At the ML-DFT (r2SCAN) level, crystalline NbHfN2 on amorphous HfO2 with 7 O/nm² between them (remark: a learned potential made the glass; this method failed a lab check) shows an effective work function of 4.7 eV.